Machine-learning estimates, not calculations

Q: What does estimated r²SCAN+rVV10 give for cubic C(111) covered by cubic AlP(111)A?
A: The work of interfacial separation is 3.16 J m-2.

Q: What does estimated r²SCAN+rVV10 give for orthorhombic ThS2(011) covered by tetragonal Li2CN2(101)?
A: The work of interfacial separation is 0.75 J m-2.

Q: What does estimated r²SCAN+rVV10 give for the TiAl-terminated Ti3AlC(111)–Al(001) interface (remark: this method has passed no lab check, and failed one on pairs that react)?
A: The work of separation (WoS) is 3.27 J m-2.

Q: What does estimated r²SCAN+rVV10 give for tetragonal Nb5Ge3(110) covered by hexagonal WC(11-20)?
A: The work of interfacial separation is 4.59 J m-2.

Q: What does estimated r²SCAN+rVV10 give for spinel ZnRh2O4(100) covered by bcc Na(110) (remark: this method failed a lab check: work of separation)?
A: The work of interfacial separation is 2.87 J m-2.

Task: estimate the estimated r²SCAN+rVV10 result for hexagonal SrAs(10-10) covered by cubic LaS(100) (remark: this method failed a lab check: work of separation).
Answer: work of interfacial separation 0.99 J m-2

Q: What does estimated r²SCAN+rVV10 give for bcc K(110) covered by hexagonal Pt2B(0001)?
A: The work of interfacial separation is 1.58 J m-2.

Task: estimate the estimated r²SCAN+rVV10 result for orthorhombic TaNi3(010) covered by tetragonal Mo5Si3(100).
Answer: work of interfacial separation 5.32 J m-2

Q: What does estimated r²SCAN+rVV10 give for the Sr2TiO4(001)–Re(0001) interface (remark: this method failed a lab check: a work of adhesion's change between two substrates)?
A: The work of separation (WoS) is 1.09 J m-2.

Q: What does estimated r²SCAN+rVV10 give for cubic LaMg(111) covered by tetragonal NbAs(001)?
A: The work of interfacial separation is 3.05 J m-2.

Task: estimate the estimated r²SCAN+rVV10 result for cubic KCl(100) covered by cubic Laves phase HfMo2(111) (remark: this method failed a lab check: work of separation).
Answer: work of interfacial separation 0.72 J m-2

Q: What does estimated r²SCAN+rVV10 give for Ca(001) on NbN(110) (rock salt structure) (remark: this method has passed no lab check, and failed one on pairs that react)?
A: The work of separation (WoS) is 2.77 J m-2.

Q: What does estimated r²SCAN+rVV10 give for TiO2(101) (I41/amd) covered by SiC(110) (F-43m)?
A: The work of interfacial separation is 1.74 J m-2.

Q: What does estimated r²SCAN+rVV10 give for P4/mmm Sr2Nb5O9(001) on C2/m Ni3Sn4(001)?
A: The work of interfacial separation is 1.24 J m-2.

Task: estimate the estimated r²SCAN+rVV10 result for orthorhombic Ca3SiO(001) covered by orthorhombic Rb2S5(001).
Answer: work of interfacial separation 1.88 J m-2

Q: What does estimated r²SCAN+rVV10 give for orthorhombic Y3Ge5(001) covered by A15 Cr3Si(100)?
A: The work of interfacial separation is 2.82 J m-2.